Estimated by a model fitted to DFT

Within ML-estimated r2SCAN+rVV10, tetragonal Mn2Au(110)/tetragonal AlInAs2(100) [zincblende (110)] (remark: this method failed a lab check: work of separation) is found to have a separation work of 1.5 J/m2. Within ML-estimated r2SCAN+rVV10, trigonal SnS2(0001)/rhombohedral SbI3(0001) is found to have a separation work of 0.2 J/m2. monoclinic As2Se3(010)/stannite Cu2CdGeTe4(110) was studied in ML-estimated r2SCAN+rVV10, where its separation work equals 0.41 J/m2. Within ML-estimated r2SCAN+rVV10, tetragonal Zr2Ni(110)/hexagonal LaZn5(11-21) is found to have a separation work of 2.88 J/m2. Within ML-estimated r2SCAN+rVV10, CsCl-type ThTe(110)/bcc K(100) is found to have a separation work of 0.46 J/m2. Within ML-estimated r2SCAN+rVV10, MAX-phase Ti2AlN(0001)/fcc Al(111) is found to have a separation work of 3.98 J/m2. Within ML-estimated r2SCAN+rVV10, orthorhombic ZrGe2(010)/orthorhombic NiSi(001) is found to have a separation work of 2.76 J/m2. Fm-3m ScB12(111) on C2/m MnPS3(001) was studied in ML-estimated r2SCAN+rVV10 (remark: this method failed a lab check: work of separation), where its separation work equals 1.01 J/m2. Within ML-estimated r2SCAN+rVV10, Al(111)/Zr-terminated Zr2SnC(0001) (remark: this method has passed no lab check, and failed one on pairs that react) is found to have an ideal work of separation (W_sep) of 3.58 J/m2. hexagonal CdS(11-20)/orthorhombic TiP2S6(110) was studied in ML-estimated r2SCAN+rVV10, where its separation work equals 0.26 J/m2. P63/mmc Ta2GaC(0001) on Pmc21 InGaN2(010) [wurtzite (10-10)] was studied in ML-estimated r2SCAN+rVV10 (remark: this method failed a lab check: work of separation), where its separation work equals 3.3 J/m2. Within ML-estimated r2SCAN+rVV10, MAX-phase Zr2InN(0001)/bcc V(111) is found to have a separation work of 3.91 J/m2. hexagonal Ta4AlC3(0001)/cubic NaCl(100) was studied in ML-estimated r2SCAN+rVV10 (remark: this method failed a lab check: work of separation), where its separation work equals 0.34 J/m2. Within ML-estimated r2SCAN+rVV10, trigonal TiTe2(0001)/hexagonal Pm(0001) is found to have a separation work of 2.22 J/m2. Within ML-estimated r2SCAN+rVV10, Sr(111)/Pd-terminated PdCoO2(0001) (remark: this method has passed no lab check, and failed one on pairs that react) is found to have an ideal work of separation (W_sep) of 2.93 J/m2. bcc Nb(110)/hexagonal ZrB2(11-20) was studied in ML-estimated r2SCAN+rVV10, where its separation work equals 4.56 J/m2. Within ML-estimated r2SCAN+rVV10, 413 MAX phase AlTi4N3(0001)/zinc-blende ZnTe(111)A (remark: this method failed a lab check: work of separation) is found to have a separation work of 2.3 J/m2. orthorhombic FeAl6(001)/cubic HfC(100) was studied in ML-estimated r2SCAN+rVV10, where its separation work equals 2.33 J/m2. Within ML-estimated r2SCAN+rVV10, orthorhombic BaAg2(011)/cubic LuRh2(111) is found to have a separation work of 2.32 J/m2. tetragonal PdHg(110)/zinc-blende ZnTe(111)A was studied in ML-estimated r2SCAN+rVV10 (remark: this method failed a lab check: work of separation), where its separation work equals 0.82 J/m2. Within ML-estimated r2SCAN+rVV10, cubic Nb3Sn(110)/monoclinic TiS3(001) (remark: this method failed a lab check: work of separation) is found to have a separation work of 3.53 J/m2. Within ML-estimated r2SCAN+rVV10, cubic ZnAl2O4(100)/tetragonal ZnSnP2(100) is found to have a separation work of 1.58 J/m2. Within ML-estimated r2SCAN+rVV10, trigonal Zr5Te6(10-11)/cubic CaSe(100) (remark: this method failed a lab check: work of separation) is found to have a separation work of 0.33 J/m2. Within ML-estimated r2SCAN+rVV10, cubic GeTe(100)/cubic ZnAl2O4(100) is found to have a separation work of 1.13 J/m2.